Values estimated by a neural network (not calculations)

ML-r2SCAN predicts that triclinic CaBi2TiO6 (#1) has a ΔHf of -2.31 eV/atom.

ML-r²SCAN+rVV10 with HSE06 band edges predicts that Pna21 ZnGeN2(010) on Pnma YScO3(001) has a valence band lineup (film measured from the substrate) of 1.17 eV.